These calculated values have been blurred a little, so none is exact.

Method: approximate HSE06 hybrid DFT; property: metastable transition level above valence band (-5/-6); structure: a W$_{Hf}$ center in ferroelectric orthorhombic HfO$_2$ (remark: some electrons of W_Hf(-6) may be the host's own; W_Hf(-6) may not be converged; the host may rearrange around W_Hf(-6)); value: 5.91 eV.
Entry for a S$_{C}$-N$_{C}$ pair in C (Fd-3m) (remark: N_C–S_C(-1) has rearranged away from the named sites): approximate HSE06 hybrid DFT metastable transition level above valence band (0/-1) = 4.21 eV.
System: a S$_{O}$-In$_{Hf}$ pair in m-HfO$_2$ (remark: a level of In_Hf–S_O may be missing); functional: approximate HSE06 hybrid DFT; metastable transition level above valence band (+4/+3): about 0.4 eV.
Method: approximate HSE06 hybrid DFT; property: metastable transition level above valence band (0/-1); structure: N on O's site next to Sc on Hf's site in monoclinic HfO2 (P21/c); value: about 2.4 eV.
With the approximate r2SCAN meta-GGA functional, the metastable transition level above valence band (+1/0) for a H$_{i}$-S$_{N}$ pair in hexagonal GaN works out to about 0.4 eV.
In approximate HSE06 hybrid DFT, the metastable transition level above valence band (-2/-3) associated with an O$_{N}$ center in β-Si$_3$N$_4$ (P6$_3$/m) (remark: the host may rearrange around O_N(-3); some electrons of O_N(-3) may be the host's own) is 4.00 eV.
With the approximate r2SCAN meta-GGA functional, the metastable transition level above valence band (+2/+1) for a V$_{P}$ center in cubic InP (F-43m) works out to -0.02 eV.
Going by approximate PBE0, the metastable transition level above valence band (+2/+1) for an O$_{i}$-Hf$_{Zr}$ pair in monoclinic ZrO$_2$ should be 1.10 eV.
As for a S$_{O}$-N$_{O}$ pair in beta-Ga$_2$O$_3$, the metastable transition level above valence band (+2/+1) with approximate r2SCAN meta-GGA comes out at 0.23 eV.
Approximate HSE06 hybrid DFT predicts the metastable transition level above valence band (-1/-2) for Ta on Hf's site next to Y on Hf's site in HfO2 (Pca21) to be 5.9 eV.
This section concerns a La$_{Zr}$-C$_{O}$ pair in monoclinic ZrO$_2$ (P2$_1$/c), whose metastable transition level above valence band (+3/+2) in approximate HSE06 hybrid DFT is 2.78 eV.
Density functional theory with approximate r2SCAN meta-GGA puts the metastable transition level above valence band (+2/+1) for O on C's site next to O on C's site in 4H-SiC (P63mc) at about 2.09 eV.
System: a P$_{Si}$-P$_{Si}$ pair in beta-Si$_3$N$_4$ (P6$_3$/m); functional: approximate r2SCAN meta-GGA; metastable transition level above valence band (+2/+1): about 2.67 eV.
The short answer is that the approximate PBE0 metastable transition level above valence band (+3/+2) for C on O's site next to Zr on Hf's site in HfO2 (Pca21) is about 3.80 eV.
When a Hf$_{Al}$-Ge$_{Al}$ pair in corundum (Al$_2$O$_3$) is treated with approximate r2SCAN meta-GGA, the metastable transition level above valence band (+1/0) is 3.43 eV.
The approximate r2SCAN meta-GGA metastable transition level above valence band (-1/-2) for a H$_{i}$-Ge$_{La}$ pair in A-La$_2$O$_3$ (remark: the host may rearrange around Ge_La–H_i(-2)) is 2.1 eV.
For the metastable transition level above valence band (-1/-2) for a Na$_{Sr}$-Na$_{Sr}$ pair in antiferrodistortive SrTiO$_3$ (remark: sensitive to the host's soft mode; the perfect host can distort, which the reference lacks), the approximate HSE06 hybrid DFT value is about -0.04 eV.
[approximate r2SCAN meta-GGA] The metastable transition level above valence band (0/-1) for a Si$_{Hf}$-F$_{O}$ pair in HfO$_2$ (Pca2$_1$) is about 4.19 eV.
